Machine-learning estimates, not calculations

nickel(100) on yttrium oxyfluoride (0001) | ML-r2SCAN+rVV10 (remark: this method failed a lab check: work of separation) | W_sep: 0.61 J m-2
P21/m Pt6Si5(001) on P63/mmc Ru(0001) | ML-r2SCAN+rVV10 | W_sep: 4.54 J m-2
ScNi2(110) on PtSb(10-11) | ML-r2SCAN+rVV10 | W_sep: 3.38 J m-2
NdGa2(10-12) on cubic lead titanate (110) | ML-r2SCAN+rVV10 (remark: this method failed a lab check: work of separation) | W_sep: 2.17 J m-2
ZrRu(110) on LaMg(110) | ML-r2SCAN+rVV10 | W_sep: 2.63 J m-2
rhenium(0001) on Nb2Se(100) | ML-r2SCAN+rVV10 | W_sep: 2.98 J m-2
hexagonal molybdenum ditelluride (0001) on terbium vanadate (100) | ML-r2SCAN+rVV10 | W_sep: 0.35 J m-2
A15 tungsten(100) on Nb2B3(010) | ML-r2SCAN+rVV10 | W_sep: 5.06 J m-2
copper(110) on thallium chloride (100) | ML-r2SCAN+rVV10 (remark: this method failed a lab check: work of separation) | W_sep: 0.65 J m-2
actinium(111) on Ti3InN(100) | ML-r2SCAN+rVV10 | W_sep: 2.02 J m-2
zirconium dodecaboride (111) on thulium(0001) | ML-r2SCAN+rVV10 | W_sep: 4.84 J m-2
ZrPtGe(001) on tungsten diboride (0001) | ML-r2SCAN+rVV10 | W_sep: 4.6 J m-2
zirconium monosilicide (010) on Cu2HgGeS4(110) | ML-r2SCAN+rVV10 (remark: this method failed a lab check: work of separation) | W_sep: 1.5 J m-2
monoclinic molybdenum dioxide (100) on Ta2AlC(0001) | ML-r2SCAN+rVV10 | W_sep: 3.27 J m-2
Nb2B3(010) on aluminum nitride (11-20) | ML-r2SCAN+rVV10 (remark: this method failed a lab check: work of separation) | W_sep: 2.45 J m-2
P6/mmm HfB2(10-11) on P-62m TaN(10-11) | ML-r2SCAN+rVV10 | W_sep: 3.54 J m-2
niobium gallium carbide (0001) on Ti3InN(111) | ML-r2SCAN+rVV10 | W_sep: 4.11 J m-2
scandium trialuminide (111) on aluminum carbide (0001) | ML-r2SCAN+rVV10 (remark: this method failed a lab check: work of separation) | W_sep: 1.17 J m-2
P63/mmc Pt2Si3(0001) on R-3m Bi4Se3(0001) | ML-r2SCAN+rVV10 | W_sep: 1.05 J m-2
Fm-3m Rh(111) on R-3c NdAlO3(0001) | ML-r2SCAN+rVV10 (remark: this method failed a lab check: work of separation) | W_sep: 1.36 J m-2
chromium(100) on Cu3Al(021) | ML-r2SCAN+rVV10 | W_sep: 2.74 J m-2
lanthanum monosulfide (100) on K3OI(100) | ML-r2SCAN+rVV10 (remark: this method failed a lab check: work of separation) | W_sep: 1.13 J m-2
copper germanium sulfide (010) on hafnium disulfide (0001) | ML-r2SCAN+rVV10 | W_sep: 0.23 J m-2
hexagonal cobalt(10-10) on platinum manganese (001) | ML-r2SCAN+rVV10 | W_sep: 4.26 J m-2